Predictions of a model fitted to DFT for real and hypothetical materials (not simulated directly):

ML-r2SCAN meta-GGA predicts that Sr15Cu8MgRu8Rh48 (P1) has an energetic preference for ferromagnetism over the lowest-lying alternative ordering of -1 meV per magnetic atom.

ML-r2SCAN meta-GGA gives V_Mn[0] in MnSrP (P6̄m2, no. 187) a change in total cell magnetization due to one vacancy of 3.754 μB.

ML-r2SCAN+rVV10 predicts that the cubic RhSi(110)/rutile-type IrO₂(110) interface has a shortest film–substrate distance of 1.65 Å.

ML-r2SCAN+rVV10 gives LiInN₄H₈ (P2₁/c, no. 14) an E of 19.3 GPa.

ML-r2SCAN, of the electrons alone, at long wavelengths gives CeSbTe3 (R3m) a refractive index (RI) of 4.11.

ML-r2SCAN+rVV10 gives SnUK₂Te₄ (P2/m, no. 10) a valence-band density-of-states effective mass of 1.83 m₀.

ML-r2SCAN meta-GGA gives Cu₄Ni₂La (I4/mmm, no. 139) an imaginary dielectric function ε2 (interband only) at 3 eV of 12.8.

ML-r2SCAN+U gives SnVAsO₆ (P4₂nm, no. 102) a c-axis hole mass mh,c of 18.9 m₀.